Estimates from a network trained on simulations for real and hypothetical materials (not calculations):

[ML-DFT (r2SCAN)] Al₆In₅Ag₄₀Au₄ in #2: shear elastic modulus = 27.7 GPa
[ML-hybrid DFT (HSE06)] LiNiF₅ in #15: optical permittivity ε_opt = 2.81